Machine-learning estimates, not calculations

HfZrO4 (Pc), B on Zr's site next to Ca on Zr's site, an ordered alloy | surrogate HSE06 (remark: shallow levels aren't counted) | charge-state transition level (+1/0) referenced to the VBM 0.86 eV
m-HfO2, La_Hf-F_i | ML-predicted HSE06 (remark: shallow levels aren't counted) | charge-state transition level (+1/0) referenced to the VBM 0.41 eV
alpha-quartz GeO2 (P3121, #152), Se_O-Y_Ge | ML-estimated HSE06 (remark: shallow levels aren't counted) | charge-state transition level (+1/0) referenced to the VBM 2.29 eV
GaN, Br_N-Na_Ga | ML-predicted HSE06 (remark: shallow levels aren't counted) | charge-state transition level (+2/+1) referenced to the VBM 0.12 eV
molybdenite (MoS2) (P63/mmc, #194), F_S-Sn_Mo | ML-predicted HSE06 (remark: shallow levels aren't counted) | charge-state transition level (0/-1) referenced to the VBM 0.26 eV
beta-Ga2O3, Li_Ga-Fe_i | ML-predicted HSE06 (remark: shallow levels aren't counted) | charge-state transition level (+1/0) referenced to the VBM 1.12 eV
InGaZnO4 (P2/m, #10), B_In-Sr_Zn, an ordered alloy | ML-HSE06 (remark: shallow levels aren't counted) | charge-state transition level (+1/0) referenced to the VBM 0.56 eV
monoclinic ZrO2 (P21/c), B on Zr's site next to interstitial C | ML-HSE06 (remark: shallow levels aren't counted) | charge-state transition level (0/-1) referenced to the VBM 3.53 eV
Si2N2O (Cmc21), Hf on Si's site next to a vacancy of N | ML-predicted HSE06 (remark: shallow levels aren't counted) | charge-state transition level (0/-1) referenced to the VBM 3.42 eV
ZnO, C_O-Ti_Zn | ML-HSE06 (remark: shallow levels aren't counted) | charge-state transition level (+1/0) referenced to the VBM 2.29 eV
zircon (ZrSiO4), Fe_Si-Zn_Zr | ML-HSE06 (remark: shallow levels aren't counted) | charge-state transition level (-3/-4) referenced to the VBM 5.74 eV
low quartz (SiO2), Nb_Si-F_i | ML-estimated HSE06 (remark: shallow levels aren't counted) | charge-state transition level (0/-1) referenced to the VBM 5.81 eV
cubic Sc2O3 (Ia-3), K on Sc's site next to P on Sc's site | estimated HSE06 (remark: shallow levels aren't counted) | charge-state transition level (+3/+2) referenced to the VBM 0.18 eV
C-type Y2O3, N_O-Co_i | ML-estimated HSE06 (remark: shallow levels aren't counted) | charge-state transition level (+2/+1) referenced to the VBM 2.07 eV
c-In2O3, Ag_In-Ca_In | surrogate HSE06 (remark: shallow levels aren't counted) | charge-state transition level (+1/0) referenced to the VBM 0.53 eV
2H-WSe2, Ge_W-Mg_W | ML-estimated HSE06 (remark: shallow levels aren't counted) | charge-state transition level (0/-1) referenced to the VBM 0.4 eV